Estimated by a model fitted to DFT

{"formula": "hexagonal BaAgP(0001) with a hexagonal Si3N4(10-10) overlayer", "xc": "estimated r2SCAN+rVV10", "W_sep [J/m^2]": 1.4}
{"formula": "hexagonal AlN(11-20) with a rhombohedral Sr2NI(10-14) overlayer", "xc": "estimated r2SCAN+rVV10", "W_sep [J/m^2]": 1.03}
{"formula": "cubic KCl(100) with a hexagonal SrAgP(10-14) overlayer", "xc": "estimated r2SCAN+rVV10", "W_sep [J/m^2]": 0.44}
{"formula": "cubic LaN(100) with a tetragonal Pt3Ge(112) overlayer", "xc": "estimated r2SCAN+rVV10", "remark": "this method failed a lab check: work of separation", "W_sep [J/m^2]": 2.37}
{"formula": "C49 ZrSi2(010) with an orthorhombic PdSi(011) overlayer", "xc": "estimated r2SCAN+rVV10", "W_sep [J/m^2]": 3.02}
{"formula": "hexagonal Ru7B3(10-10) with an orthorhombic SrSn(010) overlayer", "xc": "estimated r2SCAN+rVV10", "W_sep [J/m^2]": 2.37}
{"formula": "Imm2 Cu2GeTe3(101) on R-3m Bi2Se3(0001)", "xc": "estimated r2SCAN+rVV10", "remark": "this method failed a lab check: work of separation", "W_sep [J/m^2]": 0.44}
{"formula": "TaN(10-11) (P-62m) with a hexagonal NbSe2(0001) overlayer", "xc": "estimated r2SCAN+rVV10", "W_sep [J/m^2]": 1.26}
{"formula": "rhombohedral RbTbSe2(0001) with a fcc Pt(110) overlayer", "xc": "estimated r2SCAN+rVV10", "remark": "this method failed a lab check: work of separation", "W_sep [J/m^2]": 0.69}
{"formula": "P6/mmm TiB2(0001) on Fddd TiGe2(010)", "xc": "estimated r2SCAN+rVV10", "W_sep [J/m^2]": 4.45}
{"formula": "rhombohedral GeTe(11-20) with a hexagonal Pm(0001) overlayer", "xc": "estimated r2SCAN+rVV10", "remark": "this method failed a lab check: work of separation", "W_sep [J/m^2]": 2.15}
{"formula": "tetragonal Th2N2Te(101) with a tetragonal Ga2Te5(100) overlayer", "xc": "estimated r2SCAN+rVV10", "W_sep [J/m^2]": 0.58}
{"formula": "cubic NdSe(100) with an orthorhombic TiGe2(001) overlayer", "xc": "estimated r2SCAN+rVV10", "W_sep [J/m^2]": 1.59}
{"formula": "A15 Nb3Te(110) with a β-W(100) overlayer", "xc": "estimated r2SCAN+rVV10", "W_sep [J/m^2]": 5.68}
{"formula": "monoclinic Ni3Sn4(001) with a hexagonal VP(10-10) overlayer", "xc": "estimated r2SCAN+rVV10", "W_sep [J/m^2]": 1.79}
{"formula": "cubic ZrRu(100) with a cubic Pd3Sn(100) overlayer", "xc": "estimated r2SCAN+rVV10", "W_sep [J/m^2]": 4.59}
{"formula": "TiO2(110) (P42/mnm) with a tetragonal Bi2O2Se(101) overlayer", "xc": "estimated r2SCAN+rVV10", "W_sep [J/m^2]": 0.46}
{"formula": "hexagonal Co(0001) with a tetragonal NbAs(001) overlayer", "xc": "estimated r2SCAN+rVV10", "W_sep [J/m^2]": 4.3}
{"formula": "tetragonal BaTiO3(210) with a zircon-type NbBO4(110) overlayer", "xc": "estimated r2SCAN+rVV10", "W_sep [J/m^2]": 1.11}
{"formula": "Pnma NiGe(001) on P63/mmc Ti2GaN(0001)", "xc": "estimated r2SCAN+rVV10", "W_sep [J/m^2]": 3.98}
{"formula": "CuPd(110)/Si-ended Ti3SiC2(0001)", "xc": "estimated r2SCAN+rVV10", "remark": "this method has passed no lab check, and failed one on pairs that react", "W_sep [J/m^2]": 4.07}
{"formula": "cubic PbTe(100) with a rhombohedral Ga3PO7(11-20) overlayer", "xc": "estimated r2SCAN+rVV10", "W_sep [J/m^2]": 1.51}
{"formula": "orthorhombic FeP2(101) with a hexagonal Dy(10-10) overlayer", "xc": "estimated r2SCAN+rVV10", "remark": "this method failed a lab check: work of separation", "W_sep [J/m^2]": 3.7}
{"formula": "cubic AlSb(111)A with a pyrite-type RuTe2(111) overlayer", "xc": "estimated r2SCAN+rVV10", "W_sep [J/m^2]": 1.64}
{"formula": "hexagonal Sr(10-11) with an orthorhombic Cr3C2(101) overlayer", "xc": "estimated r2SCAN+rVV10", "W_sep [J/m^2]": 2.5}
{"formula": "Ag(001) on Sc2Si2O7(110) (thortveitite structure)", "xc": "estimated r2SCAN+rVV10", "remark": "this method failed a lab check: a work of adhesion's change between two substrates", "W_sep [J/m^2]": 0.58}
{"formula": "cubic YB6(110) with a hexagonal C(0001) overlayer", "xc": "estimated r2SCAN+rVV10", "W_sep [J/m^2]": 0.59}
{"formula": "hexagonal NbSi2(0001) with a tetragonal ZrH2(112) overlayer", "xc": "estimated r2SCAN+rVV10", "W_sep [J/m^2]": 2.85}
{"formula": "fcc Au(110) with an α-Pt2Si(100) overlayer", "xc": "estimated r2SCAN+rVV10", "W_sep [J/m^2]": 2.9}
{"formula": "Fm-3m Pt(110) on P-421c Pd4S(100)", "xc": "estimated r2SCAN+rVV10", "W_sep [J/m^2]": 3.6}
{"formula": "cubic MgTe2(110) with a fluorite-type PrH2(110) overlayer", "xc": "estimated r2SCAN+rVV10", "remark": "this method failed a lab check: work of separation", "W_sep [J/m^2]": 1.59}
{"formula": "orthorhombic BaH2(100) with an orthorhombic Pd3Te2(010) overlayer", "xc": "estimated r2SCAN+rVV10", "remark": "this method failed a lab check: work of separation", "W_sep [J/m^2]": 1.47}